{"formula": "Bi2Pt5ScSr4", "sg": "R-3m", "xc": "ML-r2SCAN", "interband ε2 (5 eV)": 6.69}
{"formula": "AsSbTe2Y4", "sg": "P2/m", "xc": "ML-r²SCAN+rVV10", "interband ε2 (5 eV)": 9.8}
{"formula": "SrRuSb4", "sg": "Pmma", "xc": "ML-r2SCAN", "interband ε2 (5 eV)": 8.9}
{"formula": "Ca2Zn3Ga", "sg": "Cm", "xc": "ML-r2SCAN", "interband ε2 (5 eV)": 4.81}
{"formula": "BeN4P4Sc4ZnZr2", "sg": "Cmmm", "xc": "ML-r2SCAN", "interband ε2 (5 eV)": 9.0}
{"formula": "Zr2Rh4Co2B", "sg": "I4/mmm", "xc": "ML-r2SCAN", "interband ε2 (5 eV)": 10.8}
{"formula": "Mn2NbTa", "sg": "P4/mmm", "xc": "ML-r2SCAN", "interband ε2 (5 eV)": 16.7}
{"formula": "AlGa2In3", "sg": "P4/mmm", "xc": "ML-r2SCAN", "interband ε2 (5 eV)": 0.842}
{"formula": "IrMo", "sg": "Cmmm", "xc": "ML-r2SCAN", "interband ε2 (5 eV)": 13.6}
{"formula": "Al3Ga3Pt", "sg": "P6_3/mmc", "xc": "ML-r2SCAN", "interband ε2 (5 eV)": 5.56}
{"formula": "Pd5Pt2Y5", "sg": "C2/m", "xc": "ML-r2SCAN", "interband ε2 (5 eV)": 7.66}
{"formula": "Si2Zn5", "sg": "Cmcm", "xc": "ML-r2SCAN", "interband ε2 (5 eV)": 4.55}